A fitted model's guesses for known or invented materials (not simulated directly).

We ran ML-r2SCAN+rVV10 on a film of CuZn(110) on rutile-structured TiO$_{2}$(100) (remark: this method failed a lab check) and found that its work of separation is 0.62 J/m².
We ran ML-r2SCAN+rVV10 on a film of Mo(110) on BaO-terminated BaZrO$_{3}$(001) (remark: this method failed a lab check) and found that its work of separation is 0.93 J/m².
We ran ML-DFT (r2SCAN) on the (10$\bar{1}$) surface plane of Ca$_{3}$Ga$_{3}$N$_{5}$ (space group P$\bar{1}$) (from the bulk band edges) and found that its ionization potential is 3.41 eV.
When SrNb$_{2}$S$_{6}$ (space group C2/m) is calculated with ML-r2SCAN+rVV10, the hole mass is 0.93 m_e.
We ran ML-hybrid DFT (HSE06) on Na$_{5}$Nd$_{4}$Cu(BO$_{3}$)$_{6}$ (space group P$\bar{1}$) (remark: 4f levels left out) and found that its estimated band gap is 4.18 eV.
When Mn2Al4Si5Ge3 (space group I-42m) is calculated with ML-HSE06 with spin-orbit coupling, the estimated band gap is 0.41 eV.
When a film of Ni(111) on BaF$_{2}$(110) is calculated with ML-r2SCAN+rVV10 with HSE06 band edges, the electron barrier is 3.72 eV.
When the (10$\bar{1}$1) surface plane of RbBiTe$_{2}$ (space group R$\bar{3}$m) is calculated with ML-r2SCAN+rVV10, the surface energy is 0.37 J/m2.
When Cmcm ZrSi2(001) on Pna21 ZnSiN2(100) is calculated with ML-r2SCAN+rVV10 with HSE06 band edges (remark: this method failed a lab check), the electron barrier is 2.16 eV.
When Mg$_{2}$Cd$_{5}$Cu$_{6}$Ge$_{3}$S$_{16}$ (space group Cc) is calculated with ML-DFT (r2SCAN), the electronic permittivity is 7.15.
We ran ML-r2SCAN+rVV10 on SrAg$_{5}$(0001) grown on SnTe(100) (remark: this method failed a lab check) and found that its work of separation is 1.05 J/m².
When the (01$\bar{1}$5) surface plane of Bi$_{2}$Sn$_{3}$Se$_{6}$ (space group R$\bar{3}$m) is calculated with ML-DFT (r2SCAN), the surface energy is 0.25 J/m2.
When the (001) surface of Hf4FeC3P2 (space group P21/m) is calculated with ML-DFT (r2SCAN), the work function is 4.75 eV.
We ran ML-r2SCAN+rVV10 on amorphous B49N19H25Si7 at 2.801 g/cm³ (remark: a learned potential made the glass) and found that its formation energy is -0.14 eV/atom.
When ordered Fr$_{2}$K$_{2.5}$Rb$_{2.5}$Br$_{3}$O$_{2}$ (space group P$\bar{1}$) is calculated with ML-r2SCAN+rVV10, the electron effective mass is 0.39 m_e.
When Pr$_{12}$Al$_{5}$C$_{15}$ (space group P$\bar{6}$2m) is calculated with ML-DFT (r2SCAN), the plasma frequency is 1.76 eV.
When AlAs0.5P0.5/Zn0.6875Mg0.3125Se on Zn0.4375Mg0.5625S(001) is calculated with ML-HSE06 + spin-orbit coupling (remark: this method failed a lab check), the hole barrier from the first layer into the second is 0.45 eV.
When amorphous La35Hf35Ti30 oxide is calculated with ML-r2SCAN with HSE06's shift (remark: a learned potential made the glass; this method failed a lab check), the estimated Tauc gap is 4.54 eV.
When the (110) surface plane of Sr$_{4}$GeBO$_{3}$N (space group P4/nmm) is calculated with ML-r2SCAN+rVV10, the surface energy is 0.75 J/m2.
When a neutral oxygen vacancy in Ba$_{2}$Mg$_{3}$O$_{5}$ (space group Pmc2$_{1}$) (at the O-rich extreme) is calculated with ML-DFT (r2SCAN), the formation energy is 6.12 eV.
When YSc$_{3}$Ga$_{16}$Pd$_{8}$Ru$_{4}$ (space group P4/nbm) is calculated with ML-DFT (r2SCAN), the shear modulus is 59 GPa.
We ran ML-r2SCAN with HSE06 band edges on a nitrogen vacancy in Si$_{3}$N$_{4}$ (space group P6$_{3}$/m) (remark: further charges may be stable) and found that its transition level above valence band (0/-1) is 3.38 eV.
We ran ML-DFT (r2SCAN) on Cu$_{3}$VSe$_{4}$ (space group Fmm2) and found that its mean lattice thermal conductivity with one isotope of each element at 300 K by the Boltzmann equation in r2SCAN is 4.4 W/(m K).
When Nb2Cu5Se6 (space group Amm2) is calculated with ML-r2SCAN+rVV10, the estimated band gap is 0.00 eV.
We ran ML-hybrid DFT (HSE06) on Cs$_{2}$YScSe$_{4}$ (space group P$\bar{3}$m1) and found that its electronic permittivity is 5.24.
We ran ML-hybrid DFT (HSE06) on Mg$_{8}$Ni$_{5}$O$_{16}$ (space group Pmmm) and found that its estimated band gap is 1.80 eV.
When cubic PbTiO$_{3}$(110) with a ScAl$_{3}$C$_{3}$(0001) overlayer, fit 2 is calculated with ML-r2SCAN+rVV10 with HSE06 band edges, the valence offset (film less substrate) is 2.48 eV.
When the (151) surface of Tc5Ni (space group Cmmm) is calculated with ML-DFT (r2SCAN), the work function is 4.64 eV.
We ran ML-HSE06 + spin-orbit coupling on an In$_{0.1875}$Al$_{0.125}$Ga$_{0.6875}$As$_{0.625}$P$_{0.375}$/InP heterostructure (substrate: AlAs$_{0.125}$P$_{0.875}$(110)) (remark: this method failed a lab check) and found that its hole barrier from the first layer into the second is 0.05 eV.
When the (001) surface plane of Li$_{2}$CrMg$_{2}$ (space group I4/mmm) is calculated with ML-DFT (r2SCAN), the work function is 2.97 eV.
When single-layer HfS$_{2}$ contacted by IrO$_{2}$(110) is calculated with ML-r2SCAN+rVV10 with HSE06 band edges (remark: this method failed a lab check), the electron barrier is 0.98 eV.
We ran ML-DFT (r2SCAN) on CsLu$_{7}$Ni$_{18}$Ge$_{17}$ (space group P$\bar{4}$2$_{1}$m) and found that its bulk modulus is 89 GPa.